# Surrogate-model predictions (not calculations)

NbSnBr6 [P2/c] / ML-r2SCAN+rVV10 shifted to the HSE06 gap / optical absorption coefficient for vertical transitions at a wavelength of 589 nm 4.6 per μm
orthorhombic Li₂Zr₂CoAgF₁₄ [Cmmm, #65] / ML-r2SCAN shifted to the HSE06 gap / RI (long-wavelength limit) 1.586